Output of a DFT surrogate (not first-principles results)

Ba3ErNbCoO8 (P-3m1, No. 164), barium-on-erbium antisite / ML-HSE (remark: further charges may be stable; 4f levels left out) / (+/0) thermodynamic transition level above the valence band edge: 0.43 eV
LiMgSb (F-43m, No. 216) / ML-r2SCAN+rVV10 / bulk modulus B0: 40.6 GPa